{"formula": "SnAs2S6", "sg": "R3", "xc": "ML-r2SCAN+rVV10", "C44 [GPa]": 6.4}
{"formula": "monoclinic O23 Se3 U3 V2", "sg": "#5", "xc": "ML-r2SCAN+rVV10", "C44 [GPa]": 18.9}
{"formula": "monoclinic Ba1 O5 S2 Si1", "sg": "#5", "xc": "ML-DFT (r2SCAN)", "C44 [GPa]": 19.5}
{"formula": "trigonal C2 Nb1 P2 Sc3", "sg": "#156", "xc": "ML-DFT (r2SCAN)", "C44 [GPa]": 124.9}
{"formula": "tetragonal Al4 Ca2 Ga3 Mg1", "sg": "#115", "xc": "ML-DFT (r2SCAN)", "C44 [GPa]": 37.9}
{"formula": "rhombohedral P3 S9 Zr8", "sg": "#166", "xc": "ML-r2SCAN+rVV10", "C44 [GPa]": 24.9}
{"formula": "orthorhombic Al1 As2 Ga1 Mg2", "sg": "#63", "xc": "ML-DFT (r2SCAN)", "C44 [GPa]": 25.7}
{"formula": "triclinic F12 Ni1 Sb2", "sg": "#2", "xc": "ML-r2SCAN+U+rVV10", "C44 [GPa]": 23.9}
{"formula": "hexagonal Ir2 La1", "sg": "#194", "xc": "ML-DFT (r2SCAN)", "C44 [GPa]": 52.7}
{"formula": "NaFe12Sb6", "sg": "P-31m", "xc": "ML-DFT (r2SCAN)", "C44 [GPa]": 19.5}
{"formula": "tetragonal La3 Mg2 Pt1", "sg": "#123", "xc": "ML-DFT (r2SCAN)", "C44 [GPa]": 26.4}
{"formula": "Ti6OGe5", "sg": "Immm", "xc": "ML-DFT (r2SCAN)", "C44 [GPa]": 83.5}
{"formula": "tetragonal Cs4 K2 O8 Si2 Zn1", "sg": "#136", "xc": "ML-DFT (r2SCAN)", "C44 [GPa]": 15.8}
{"formula": "orthorhombic Dy7 Fe16 Ge15", "sg": "#63", "xc": "ML-DFT (r2SCAN)", "C44 [GPa]": 62.4}
{"formula": "ZrMg2Zn", "sg": "P63/mmc", "xc": "ML-DFT (r2SCAN)", "C44 [GPa]": 37.3}
{"formula": "monoclinic Ge4 Si1 Te9 Zr4", "sg": "#12", "xc": "ML-r2SCAN+rVV10", "C44 [GPa]": 37.2}
{"formula": "tetragonal O2 Pd3 Pt1 Si4", "sg": "#115", "xc": "ML-DFT (r2SCAN)", "C44 [GPa]": 39.0}
{"formula": "tetragonal Al4 Cu3 In8 Zn7", "sg": "#139", "xc": "ML-DFT (r2SCAN)", "C44 [GPa]": 24.3}
{"formula": "orthorhombic Gd1 Ni5 Ti2", "sg": "#55", "xc": "ML-r2SCAN+U", "C44 [GPa]": 56.0}
{"formula": "Cu2ZnLuS4", "sg": "I-42m", "xc": "ML-DFT (r2SCAN)", "C44 [GPa]": 27.3}
{"formula": "orthorhombic Ga1 Nb5", "sg": "#65", "xc": "ML-DFT (r2SCAN)", "C44 [GPa]": 55.2}
{"formula": "Yb(SeRh3)F", "sg": "P21/c", "xc": "ML-DFT (r2SCAN)", "C44 [GPa]": 50.6}
{"formula": "trigonal Ag2 Ba1 Te2", "sg": "#164", "xc": "ML-r2SCAN+rVV10", "C44 [GPa]": 13.7}
{"formula": "rhombohedral Ag6 B12 Ta1", "sg": "#148", "xc": "ML-DFT (r2SCAN)", "C44 [GPa]": 45.9}